These calculated values have been blurred a little, so none is exact

## monoclinic HfO₂, (Cuᵢ–In_Hf) defect complex
approximate HSE06 results
complex binding energy ((In_Hf–Cuᵢ)⁺¹ formed from In_Hf⁻¹ + Cuᵢ⁺², isolated defects minus complex): 1.1 eV